Machine-learning estimates, not calculations

- HfO₂ [Pca2₁, #29], Naᵢ-Ti_Hf associate: ML-hybrid DFT (HSE06) pair binding energy for EF at the CBM (energy cost of separating the pair) 0.13 eV
- beta-CSi, Ga_Si-Ba_Si associate: ML-estimated hybrid DFT (HSE06) (remark: shallow levels aren't counted) (-2/-3) thermodynamic transition level above the valence band edge 2.19 eV